Neural-network predictions for known or invented materials (not first-principles results)

Compound & Space group & Case & Functional & Remark & Result \\
\hline
ZnInAlO$_{4}$ & Cmcm, #63 & silicon-for-aluminum substitution & ML-HSE06 & further charges may be stable & transition level ε(0/+1) measured from the VBM 3.3 eV \\
Pd$_{3}$P contact on 3C-SiC(110) & - & - & ML-r2SCAN with HSE06 band edges & this method failed a lab check & electron injection barrier 0.6 eV \\
B$_{13}$Co$_{61}$Cr$_{26}$ metallic glass & - & - & ML-r2SCAN & a learned potential made the glass & ΔE$_{form}$ 0.2 eV per atom \\
Ba$_{3}$Sr$_{2}$Mg$_{10}$Zn$_{5}$O$_{20}$ & Pmn2$_{1}$, #31 & (001) slab & ML-r2SCAN & - & ionization potential (IP) 3.9 eV \\
WMoS4 & P-6m2 & S vacancy & ML-HSE06 & further charges may be stable & transition level ε(-1/0) measured from the VBM 0.9 eV \\
K$_{2}$BiInBr$_{6}$ & R3, #146 & - & ML-HSE06 & - & estimated band-gap energy 2.2 eV \\
TiTe$_{2}$(0001)/ZnGeO$_{3}$(0001) interface & - & - & ML-r2SCAN+rVV10 & this method failed a lab check & ideal work of separation (W$_{sep}$) 0.4 J/m^2 \\
IrCuGaAl & Cmme, #67 & - & ML-r2SCAN & - & bulk elastic modulus 193 GPa \\